Estimates from a network trained on simulations for possibly hypothetical materials

[ML-DFT (r2SCAN)] Co3Ir on amorphous HfO2 with 4.5 O/nm² between them (remark: a learned potential made the glass): unrelaxed work of separation = 2.55 J/m2
[ML-DFT (r2SCAN)] Ti3Cd gate on a-Al2O3, interfacial oxygen 4.5 nm⁻² (remark: a learned potential made the glass): unrelaxed work of separation = 2.52 J/m2
[ML-DFT (r2SCAN)] RuIn gate on a-Al2O3 (remark: a learned potential made the glass): unrelaxed work of separation = 0.50 J/m2
[ML-DFT (r2SCAN)] Ni3Pt gate on a-Al2O3 (remark: a learned potential made the glass): unrelaxed work of separation = 1.54 J/m2
[ML-DFT (r2SCAN)] crystalline Nb3Mo gate on a-HfO2 (remark: a learned potential made the glass): unrelaxed work of separation = 2.86 J/m2
[ML-DFT (r2SCAN)] V3Rh gate on a-ZrO2 (remark: a learned potential made the glass): unrelaxed work of separation = 3.33 J/m2
[ML-DFT (r2SCAN)] crystalline Nb3Ru on amorphous Al2O3 with 7 O/nm² between them (remark: a learned potential made the glass): unrelaxed work of separation = 2.15 J/m2
[ML-DFT (r2SCAN)] crystalline Nb3Ti gate on a-HfO2 (remark: a learned potential made the glass): unrelaxed work of separation = 3.32 J/m2
[ML-DFT (r2SCAN)] VGa gate on a-Al2O3 (remark: a learned potential made the glass): unrelaxed work of separation = 0.78 J/m2
[ML-DFT (r2SCAN)] MgTi gate on a-SiO2 (remark: a learned potential made the glass): unrelaxed work of separation = 1.36 J/m2
[ML-DFT (r2SCAN)] BiRu gate on a-ZrO2, interfacial oxygen 2 nm⁻² (remark: a learned potential made the glass): unrelaxed work of separation = 1.08 J/m2
[ML-DFT (r2SCAN)] largely disordered HfRu gate on a-Al2O3 (remark: a learned potential made the glass): unrelaxed work of separation = 3.81 J/m2